Machine-learning estimates, not calculations

Fm-3m VN(100) on Pnma CaH2(011) by estimated r2SCAN+rVV10 (remark: this method failed a lab check: work of separation) -> work per unit area to separate the interface into two free surfaces 1.58 J/m2
P-3m1 La2O2S(01-11) on R-3 CaSnO3(01-12) by estimated r2SCAN+rVV10 -> work per unit area to separate the interface into two free surfaces 1.18 J/m2
Pm-3n V3Sn(110) on I4/mmm Gd2BiO2(101) by estimated r2SCAN+rVV10 -> work per unit area to separate the interface into two free surfaces 3.05 J/m2
YbIn (111) [Pm-3m]/Mg2Si (111) [Fm-3m] by estimated r2SCAN+rVV10 (remark: this method failed a lab check: work of separation) -> work per unit area to separate the interface into two free surfaces 1.3 J/m2
Mo (110) [Im-3m]/MgF2 (101) [P4_2/mnm] by estimated r2SCAN+rVV10 (remark: this method failed a lab check: work of separation) -> work per unit area to separate the interface into two free surfaces 0.81 J/m2
YbSi2 (11-20) [P6/mmm]/LaOF (101) [P4/nmm] by estimated r2SCAN+rVV10 (remark: this method failed a lab check: work of separation) -> work per unit area to separate the interface into two free surfaces 1.18 J/m2
P63/mmc La(0001) on Pm-3m K3OI(100) by estimated r2SCAN+rVV10 (remark: this method failed a lab check: work of separation) -> work per unit area to separate the interface into two free surfaces 1.32 J/m2
Ca (100) [Fm-3m]/Cr3C2 (001) [Pnma] by estimated r2SCAN+rVV10 -> work per unit area to separate the interface into two free surfaces 2.08 J/m2
Pnma GeSe(100) on P2/c MgWO4(010) by estimated r2SCAN+rVV10 -> work per unit area to separate the interface into two free surfaces 0.32 J/m2
RuAl (110) [Pm-3m]/CoPt (001) [P4/mmm] by estimated r2SCAN+rVV10 -> work per unit area to separate the interface into two free surfaces 4.21 J/m2
BaMoO3 (100) [Pm-3m]/ScAlN2 (010) [Pmc2_1] [wurtzite (10-10)] by estimated r2SCAN+rVV10 (remark: this method failed a lab check: work of separation) -> work per unit area to separate the interface into two free surfaces 2.41 J/m2
Fm-3m Cu(111) on Immm Na2PtO2(001) by estimated r2SCAN+rVV10 (remark: this method failed a lab check: work of separation) -> work per unit area to separate the interface into two free surfaces 0.79 J/m2
PdCoO2 (01-12) [R-3m]/CuTe (001) [Pmmn] by estimated r2SCAN+rVV10 -> work per unit area to separate the interface into two free surfaces 0.55 J/m2
TaB (010) [Cmcm]/FeB (001) [Pnma] by estimated r2SCAN+rVV10 -> work per unit area to separate the interface into two free surfaces 4.39 J/m2
Ti(0001) on RuO2(110) (rutile structure) by estimated r2SCAN+rVV10 (remark: this method has passed no lab check, and failed one on pairs that react) -> reversible work per unit area to separate the interface into two free surfaces 7.17 J/m2
I4/mmm Mn2Au(001) on I41/a SrMoO4(001) by estimated r2SCAN+rVV10 (remark: this method failed a lab check: work of separation) -> work per unit area to separate the interface into two free surfaces 1.16 J/m2
P-43m Cu3TaS4(110) on F-43m AlAs(110) by estimated r2SCAN+rVV10 -> work per unit area to separate the interface into two free surfaces 0.88 J/m2
Ta (110) [Im-3m]/KTbS2 (0001) [R-3m] by estimated r2SCAN+rVV10 (remark: this method failed a lab check: work of separation) -> work per unit area to separate the interface into two free surfaces 0.33 J/m2
MgCu2 (110) [Fd-3m]/LaH2 (111) [Fm-3m] by estimated r2SCAN+rVV10 -> work per unit area to separate the interface into two free surfaces 1.98 J/m2
PdGa (111) [P2_13]/Hf2N2S (0001) [P-3m1] by estimated r2SCAN+rVV10 (remark: this method failed a lab check: work of separation) -> work per unit area to separate the interface into two free surfaces 1.65 J/m2
Zr (10-11) [P6_3/mmc]/Ti3AlC (100) [Pm-3m] by estimated r2SCAN+rVV10 -> work per unit area to separate the interface into two free surfaces 3.66 J/m2
Ti5Se4 (100) [I4/m]/Nb5Si3 (110) [I4/mcm] by estimated r2SCAN+rVV10 -> work per unit area to separate the interface into two free surfaces 1.97 J/m2
VB2 (10-12) [P6/mmm]/CdSnAs2 (100) [I-42d] by estimated r2SCAN+rVV10 (remark: this method failed a lab check: work of separation) -> work per unit area to separate the interface into two free surfaces 2 J/m2
Fd-3m Bi2Ir2O7(111) on Fd-3m LiZn(111) by estimated r2SCAN+rVV10 -> work per unit area to separate the interface into two free surfaces 2.39 J/m2
YGe3 (010) [Cmcm]/KI (100) [Fm-3m] by estimated r2SCAN+rVV10 (remark: this method failed a lab check: work of separation) -> work per unit area to separate the interface into two free surfaces 0.38 J/m2
V (110) [Im-3m]/FeB (110) [Pnma] by estimated r2SCAN+rVV10 -> work per unit area to separate the interface into two free surfaces 5.27 J/m2
ThNi2 (10-10) [P6/mmm]/YSi2 (001) [I4_1/amd] by estimated r2SCAN+rVV10 -> work per unit area to separate the interface into two free surfaces 4.37 J/m2
Pm-3m ThRh3(100) on Fm-3m KCl(100) by estimated r2SCAN+rVV10 (remark: this method failed a lab check: work of separation) -> work per unit area to separate the interface into two free surfaces 0.53 J/m2
Sn2S3 (001) [Pnma]/CdAs2 (110) [I4_122] by estimated r2SCAN+rVV10 -> work per unit area to separate the interface into two free surfaces 0.58 J/m2
MgTe (11-20) [P6_3mc]/PrAlO3 (01-12) [R-3c] by estimated r2SCAN+rVV10 -> work per unit area to separate the interface into two free surfaces 1.25 J/m2
RbBr (100) [Fm-3m]/Hf2N2S (01-11) [P-3m1] by estimated r2SCAN+rVV10 -> work per unit area to separate the interface into two free surfaces 0.32 J/m2
Co2FeAl (111) [Fm-3m]/RbSmO2 (0001) [R-3m] by estimated r2SCAN+rVV10 (remark: this method failed a lab check: work of separation) -> work per unit area to separate the interface into two free surfaces 0.47 J/m2